Task: estimate the ML-r2SCAN shifted to the HSE06 gap result for Ba2SrCe2ZrAs6 (R3).
Answer: birefringence value (Δn) at λ = 589 nm 0.4

Task: estimate the ML-r2SCAN shifted to the HSE06 gap result for CaGe2O5 (C2/c).
Answer: birefringence value (Δn) at λ = 589 nm 0.04

Task: estimate the ML-r2SCAN+rVV10 shifted to the HSE06 gap result for MgIn2GeN4 (P21/m).
Answer: birefringence value (Δn) at λ = 589 nm 0.10

Q: What does ML-r2SCAN shifted to the HSE06 gap give for Zn(BrO3)2 (C2/m)?
A: The birefringence value (Δn) at λ = 589 nm is 0.25.

Q: What does ML-r2SCAN+rVV10 shifted to the HSE06 gap give for Ca8AuAs5 (calcium gold arsenide) (I-4)?
A: The birefringence value (Δn) at λ = 589 nm is 0.3.

Q: What does ML-r2SCAN shifted to the HSE06 gap give for CsBiP2S6 (P-3)?
A: The birefringence value (Δn) at λ = 589 nm is 0.24.

Task: estimate the ML-r2SCAN shifted to the HSE06 gap result for CaZrSeO6 (P-31c).
Answer: birefringence value (Δn) at λ = 589 nm 0.13

Q: What does ML-r2SCAN shifted to the HSE06 gap give for SrZrSn2O7 (strontium zirconium tin oxide) (C2)?
A: The birefringence value (Δn) at λ = 589 nm is 0.03.

Q: What does ML-r2SCAN+rVV10 shifted to the HSE06 gap give for Re8H8Cu3Na2O16 (P-1)?
A: The birefringence value (Δn) at λ = 589 nm is 0.4.

Q: What does ML-r2SCAN+rVV10 shifted to the HSE06 gap give for B28H16N10NiAl4 (Pc)?
A: The birefringence value (Δn) at λ = 589 nm is 0.3.

Q: What does ML-r2SCAN+U+rVV10 shifted to the HSE06 gap give for K3MnCl7 (potassium manganese chloride) (P4/mbm)?
A: The birefringence value (Δn) at λ = 589 nm is 0.06.

Task: estimate the ML-r2SCAN+rVV10 shifted to the HSE06 gap result for Ca3GeSe4 (Cmmm).
Answer: birefringence value (Δn) at λ = 589 nm 0.05

Q: What does ML-r2SCAN shifted to the HSE06 gap give for CaLa2SnO6 (calcium lanthanum tin oxide) (R-3)?
A: The birefringence value (Δn) at λ = 589 nm is 0.07.

Q: What does ML-r2SCAN+U+rVV10 shifted to the HSE06 gap give for (NH4)2VO(Nb2O7) (P4bm)?
A: The birefringence value (Δn) at λ = 589 nm is 0.07.

Task: estimate the ML-r2SCAN+rVV10 shifted to the HSE06 gap result for Ba5As2O2 (Ima2).
Answer: birefringence value (Δn) at λ = 589 nm 0.20

Q: What does ML-r2SCAN+rVV10 shifted to the HSE06 gap give for ordered Al0.5Ga0.5AgTeSe (I-4)?
A: The birefringence value (Δn) at λ = 589 nm is 0.07.

Task: estimate the ML-r2SCAN shifted to the HSE06 gap result for Sc2Bi2O7 (P21).
Answer: birefringence value (Δn) at λ = 589 nm 0.14

Task: estimate the ML-r2SCAN+U shifted to the HSE06 gap result for CaCr2O6 (calcium chromium oxide) (C2/m).
Answer: birefringence value (Δn) at λ = 589 nm 0.3

Q: What does ML-r2SCAN shifted to the HSE06 gap give for SbAlMoO6 (P312)?
A: The birefringence value (Δn) at λ = 589 nm is 0.17.

Q: What does ML-r2SCAN shifted to the HSE06 gap give for Y2Zn4CN6 (P21/c)?
A: The birefringence value (Δn) at λ = 589 nm is 0.18.

Q: What does ML-r2SCAN+rVV10 shifted to the HSE06 gap give for CaC4N3H5Cl2 (P21/m)?
A: The birefringence value (Δn) at λ = 589 nm is 0.23.

Q: What does ML-r2SCAN+rVV10 shifted to the HSE06 gap give for Sb6H6CdCl2N4 (P21/c)?
A: The birefringence value (Δn) at λ = 589 nm is 0.25.

Task: estimate the ML-r2SCAN+rVV10 shifted to the HSE06 gap result for the Cs-Rb-Bi compound Cs2RbBi (P63/mmc).
Answer: birefringence value (Δn) at λ = 589 nm 0.3

Q: What does ML-r2SCAN+rVV10 shifted to the HSE06 gap give for ScAsSe2O2 (P1)?
A: The birefringence value (Δn) at λ = 589 nm is 0.7.

Task: estimate the ML-r2SCAN+rVV10 shifted to the HSE06 gap result for CuVAsS5 (P-1).
Answer: birefringence value (Δn) at λ = 589 nm 1.0

Q: What does ML-r2SCAN+rVV10 shifted to the HSE06 gap give for KGa2HSeS3 (Pm)?
A: The birefringence value (Δn) at λ = 589 nm is 0.15.

Q: What does ML-r2SCAN shifted to the HSE06 gap with spin–orbit coupling give for KPr(NO3)Cl3 (P21/c)?
A: The birefringence value (Δn) at λ = 589 nm is 0.06.

Q: What does ML-r2SCAN+rVV10 shifted to the HSE06 gap give for AcH2Cl (P-3m1)?
A: The birefringence value (Δn) at λ = 589 nm is 0.07.

Task: estimate the ML-r2SCAN+U shifted to the HSE06 gap result for Ca3Co2As12Rh4O42 (P-1).
Answer: birefringence value (Δn) at λ = 589 nm 0.13

Q: What does ML-r2SCAN shifted to the HSE06 gap give for ZnGaTaO5 (zinc gallium tantalum oxide) (C2/c)?
A: The birefringence value (Δn) at λ = 589 nm is 0.06.

Task: estimate the ML-r2SCAN+U shifted to the HSE06 gap result for Y3Ru3O8Ge2 (P21/m).
Answer: birefringence value (Δn) at λ = 589 nm 0.9

Q: What does ML-r2SCAN shifted to the HSE06 gap give for RhTiF6 (rhodium titanium fluoride) (I4/mmm)?
A: The birefringence value (Δn) at λ = 589 nm is 0.10.